# Surrogate-model predictions for possibly hypothetical materials

Calculations on the (010) surface of MgTa4B6 (Cmmm) with ML-r2SCAN meta-GGA yield a work function of 3.54 eV.